Machine-learning estimates for real and hypothetical materials

ML-r²SCAN run on Ba2La4Ga6Ge3 [P-1] finished: Debye temperature = 270 K
ML-r²SCAN run on hexagonal BaC₆ [P6₃/mmc] finished: Debye temperature = 692 K
ML-r²SCAN run on monoclinic Sr₂ZnSi₃ [Cm] finished: Debye temperature = 384 K
ML-r²SCAN+U run on monoclinic Sn₃VF₉ [Cc] finished: Debye temperature = 212 K
ML-r²SCAN run on cubic MgCu₂Al [Fm-3m] finished: Debye temperature = 452 K
ML-r²SCAN+rVV10 run on P14H8S2 [P21/c] finished: Debye temperature = 256 K
ML-r²SCAN run on orthorhombic TiPd₃Cu [Cmcm] finished: Debye temperature = 338 K
ML-r²SCAN run on rhombohedral Ba₂LiCuIr₂ [R-3m] finished: Debye temperature = 154 K
ML-r²SCAN run on monoclinic CaSb₂Ge₂ [C2/m] finished: Debye temperature = 248 K
ML-r²SCAN run on MnFeRhAu [I-4] finished: Debye temperature = 314 K
ML-r²SCAN run on triclinic CsLi₂Sn₂F₉ [P1] finished: Debye temperature = 229 K
ML-r²SCAN run on hexagonal Sr₂Nd₂Zn₃Si₅ [P-6m2] finished: Debye temperature = 374 K
ML-r²SCAN run on orthorhombic Mg₅Ni₆Sn [Cmmm] finished: Debye temperature = 395 K
ML-r²SCAN run on orthorhombic Ag₂(ScF₄)F₂ [Pmc2₁] finished: Debye temperature = 247 K
ML-r²SCAN run on cubic Ni₃W₇ [Im-3m] finished: Debye temperature = 377 K
ML-r²SCAN run on orthorhombic MoCr₃ [Cmcm] finished: Debye temperature = 524 K